Calculated results with some random noise added

o-HfO2 (space group Pca21), Y substitutional on Hf next to a H interstitial
functional: approximate hybrid DFT (HSE06)
E_b for Y_Hf^{-} + H_i^{+} ⇌ (Y_Hf–H_i)^{0} (energy cost of separating the pair): 0.08 eV

C-type Y2O3, Hf substitutional on Y next to an O self-interstitial
functional: approximate hybrid DFT (HSE06)
(-/2-) CTL above the VBM: 5.4 eV

Si, Te substitutional next to a H interstitial
functional: approximate hybrid DFT (HSE06)
E_b for p-type limit, E_F = E_v (energy cost of separating the pair): 0.33 eV

quartz (SiO2) (space group P3221), Zr substitutional on Si next to a Na interstitial
functional: approximate hybrid DFT (HSE06)
E_b for Zr_Si^{0} + Na_i^{+} ⇌ (Zr_Si–Na_i)^{+} (energy cost of separating the pair): 0.35 eV

SiGe (space group F-43m), interstitial Co (Co_i) diffusion, ordered zinc-blende, q = 0, unpaired electrons: 1
functional: approximate hybrid DFT (HSE06)
remark: The lowest form's or the saddle's largest moves, in the smaller cell and then in HSE06, add up to over 0.8 Å, so HSE06's value is less sure; In HSE06 the form with 3 unpaired electrons is 0.11 eV lower, and its own barrier is 0.89 eV
3D migration barrier: 0.08 eV

zinc-blende GaAs (space group F-43m), Ga on As's site next to N on As's site
functional: approximate hybrid DFT (HSE06)
(0/-) CTL above the VBM: 0.5 eV

HfZrO4 (space group Pc), W substitutional on Hf next to an Y substitutional on Zr, alloy in an ordered configuration
functional: approximate hybrid DFT (HSE06)
(-/2-) CTL above the VBM: 5.04 eV

4H-SiC, As substitutional on Si next to a Cl substitutional on C
functional: approximate hybrid DFT (HSE06)
E_b for neutral defects (energy cost of separating the pair): 1.86 eV